{"compound": "CrNi₂Rh₃", "space_group": "Cmmm, no. 65", "method": "ML-r²SCAN", "Fermi-level density of states [per eV per atom]": 0.97}
{"compound": "La₅Al₂CdAs₆Ir₈", "space_group": "P4/mmm, no. 123", "method": "ML-r²SCAN", "Fermi-level density of states [per eV per atom]": 0.362}
{"compound": "Y2SnTe", "space_group": "R-3m", "method": "ML-r²SCAN+rVV10", "Fermi-level density of states [per eV per atom]": 0.154}
{"compound": "UAl₈Cu₇Ge₃Ir", "space_group": "P23, no. 195", "method": "ML-r²SCAN", "Fermi-level density of states [per eV per atom]": 0.292}
{"compound": "Tm₄Pd₂ZnGa", "space_group": "R3̄m, no. 166", "method": "ML-r²SCAN", "Fermi-level density of states [per eV per atom]": 0.525}
{"compound": "Ce₇Ga₄Ni₃Ag₆", "space_group": "P1̄, no. 2", "method": "ML-r²SCAN", "Fermi-level density of states [per eV per atom]": 1.00}
{"compound": "Zn3PdGe2Al3", "space_group": "P-62m", "method": "ML-r²SCAN", "Fermi-level density of states [per eV per atom]": 0.198}
{"compound": "SrCu4", "space_group": "Imma", "method": "ML-r²SCAN", "Fermi-level density of states [per eV per atom]": 0.356}